Values estimated by a neural network for possibly hypothetical materials (not simulated directly):

Ba3AlN3 (space group R-3c), (10-11) surface, from the bulk band edges / ML-HSE06 / ionization potential: 1.95 eV
monoclinic Mg3MoO6 (space group P2_1/c, monoclinic), (120) facet, from the bulk band edges / ML-HSE06 / ionization potential: 8.40 eV
BaSrScO4 (space group P1), (001) surface, from the bulk band edges / ML-r2SCAN+rVV10 / ionization potential: 3.62 eV
cubic TiFeRuSn (space group F-43m, cubic), (110) facet, from the bulk band edges / ML-HSE06 / ionization potential: 4.35 eV
monoclinic TiRhSn (space group Cm, monoclinic), (041) facet, from the bulk band edges / ML-r²SCAN / ionization potential: 4.51 eV
monoclinic chromium difluoride dioxide (space group P2_1/c, monoclinic), (100) facet, from the bulk band edges / ML-HSE06 / ionization potential: 10.16 eV
monoclinic lead nickel tungstate (space group P2_1/c, monoclinic), (110) facet, from the bulk band edges / ML-r2SCAN+U / ionization potential: 5.83 eV
trigonal CaMgBe4P4 (space group P-3m1, trigonal), (01-11) facet, from the bulk band edges / ML-r²SCAN / ionization potential: 4.04 eV
AsGa2S4 (space group P4/nnc), (100) surface, from the bulk band edges / ML-r²SCAN / ionization potential: 6.64 eV
monoclinic Rb2Ag(SCAs)3 (space group P2_1/c, monoclinic), (010) facet, from the bulk band edges / ML-HSE06 / ionization potential: 5.01 eV
rhombohedral ScAsS3 (space group R-3, rhombohedral), (11-20) facet, from the bulk band edges / ML-HSE06 / ionization potential: 6.42 eV
tetragonal CsTlZnF6 (space group P4/nnc, tetragonal), (101) facet, from the bulk band edges / ML-r²SCAN / ionization potential: 7.58 eV